Every entry in this file is a machine-learned estimate of what the listed functional would return, not a calculated or measured result. Some random noise has been added.

We consider the Re(0001)/Ta-terminated Ta2B(001) interface with S at 0.27 monolayer coverage (remark: not checked against measurements), for which the surrogate DFT-r2SCAN work of separation after relaxation is 3.0 J m⁻².
Method: surrogate DFT-r2SCAN; property: interfacial work of separation (both surfaces relaxed, impurity retained by the one that binds it more strongly); structure: MoO2(-101) covered first with a sheet density of 8.6e14 Al atoms per cm² and then with Ru(0001) (remark: not checked against measurements); value: 1.5 J m⁻².
[surrogate DFT-r2SCAN] The work of separation (relaxed, with the impurity staying on whichever surface gives the lower energy) for the NiAl(110)/baddeleyite-type HfO2(111) interface with 6.2 atoms/nm² of B (remark: not checked against measurements) is 1.5 J m⁻².
For the Ru(0001)/tetragonal zirconia-type HfO2(001) stack with a sheet density of 9.2e14 C atoms per cm² between the layers (remark: this method failed a lab check: a work of adhesion's change between two substrates), the relaxed film-substrate work of separation expected from surrogate r²SCAN+rVV10 is 1.1 J m⁻².
Estimated relaxed separation energy per unit area for Mg(0001) on TiN(001) with a sheet density of 8.1e14 S atoms per cm² between them (remark: not checked against measurements) (surrogate DFT-r2SCAN): about 0.40 J m⁻².
Our surrogate r²SCAN+rVV10 estimate of the work of separation after relaxation for Pt(001) bonded to C54-type TiSi2(001) with 6.8 atoms of Mn per square nanometre in between (remark: this method has passed no lab check, and failed one on pairs that react) is 5.20 J m⁻².
Surrogate DFT-r2SCAN puts the work of adhesion (energy per area to part the interface into relaxed surfaces, leaving the impurity where the energy is lower) for a layer of Tl(0001) on a substrate of TaSi2(10-11) with 8.8 B atoms per square nanometre sandwiched between them (remark: not checked against measurements) at 0.78 J m⁻².
The surrogate r²SCAN+rVV10 number for the relaxed work of adhesion of HfSi(111) coated with Ag(111), with a sheet density of 4.1e14 C atoms per cm² at the boundary (remark: this method has passed no lab check, and failed one on pairs that react) is about 2.0 J m⁻².
This section concerns NiAl(110) on WSi2(001) with S impurities at 7.3e14 cm⁻² trapped beneath the film (remark: this method has passed no lab check, and failed one on pairs that react), whose interfacial work of separation (both surfaces relaxed, impurity retained by the one that binds it more strongly) in surrogate r²SCAN+rVV10 is 1.27 J m⁻².
At the surrogate r²SCAN+rVV10 level, the work of separation for NiAl(110) bonded to BeAl2O4(100) with an amount of F equivalent to 0.31 ML in between (remark: this method failed a lab check: a work of adhesion's change between two substrates) is 1.4 J m⁻².
System: a film of RuAl(110) on RuB2(210) with F at 0.39 monolayer coverage at the interface (remark: this method has passed no lab check, and failed one on pairs that react); functional: surrogate r²SCAN+rVV10; impurity-modified work of separation: about 2.0 J m⁻².
We consider the In(101)/Hf-terminated HfB2(0001) boundary decorated with C at an areal density of 3.9 nm^-2 (remark: this method has passed no lab check, and failed one on pairs that react), for which the surrogate r²SCAN+rVV10 relaxed work of separation is about 2.4 J m⁻².
Within the surrogate r²SCAN+rVV10 approximation, the relaxed film-substrate work of separation for the CuAu(101)/Ru-terminated RuSi(111) junction incorporating Ti at a coverage of 0.19 ML (remark: this method has passed no lab check, and failed one on pairs that react) takes the value about 3.0 J m⁻².
